Estimates from a network trained on simulations for real and hypothetical materials (not simulated directly)

compound, space group, case, method, remark, result
cubic MgHfCoPt, F-43m, -, ML-r2SCAN, -, reflectance at 650 nm 48 %
orthorhombic lanthanum rhodium oxide, -, "nitrogen substituting for oxygen, in the growth regime where the defect forms most readily", ML-r2SCAN with HSE06 band edges, further charges may be stable, formation energy at the VBM for charge state +1 2.1 eV
Sr3TeSe2, Immm, -, ML-r2SCAN+rVV10, -, modulus of elasticity 68 GPa
orthorhombic BaCa2CdTe4, Cmcm, -, ML-r2SCAN+rVV10, -, second-order elastic constant C66 24 GPa
orthorhombic Y3In5S12, Cmmm, -, ML-r2SCAN, -, electron Fröhlich coupling constant 1.2
trigonal KZnSiO3(OH), P31m, -, ML-r2SCAN, -, max. longitudinal piezo coefficient e 0.4 C/m2
Cu6GeWS8, F-43m, -, ML-r2SCAN, -, max. longitudinal piezo coefficient e 0.0 C/m2
rhombohedral Cs4BaTi3Se11, R-3m, -, ML-r2SCAN+rVV10, -, bulk modulus under hydrostatic loading 21 GPa
Ba3Hf2Se7, I4/mmm, -, ML-r2SCAN+rVV10 shifted to the HSE06 gap, -, refractive index perpendicular to the c axis at 589 nm 3.3
GdFe3Al9, C2/m, -, ML-r2SCAN, -, magnetic polarization J 0.34 T
monoclinic Sr6Ga4Ni3Ge2Ru3, C2/m, -, ML-r2SCAN, -, reflectance at the local minimum of the reflection spectrum 41 %
hexagonal Ba2GaNbO6, P6_3/mmc, T = 300 K, ML-r2SCAN+U, -, median v_g of heat-carrying phonons 3.0 km s⁻¹
tetragonal Ag2Au2Sn, P4/mbm, -, ML-r2SCAN, -, energy of cohesion 3.1 eV per atom
Ta2Si/AlN (000-1) contact, -, -, ML-r2SCAN with HSE06 band edges, this method failed a lab check, hole injection barrier 3.4 eV
hexagonal Zr5SbBi3, P6_3/mcm, -, ML-r2SCAN, -, DFT+SOC formation energy -0.5 eV per atom
cubic Pd3Co4In, Im-3m, -, ML-r2SCAN, -, crystallographic density D_x 10 g/cm³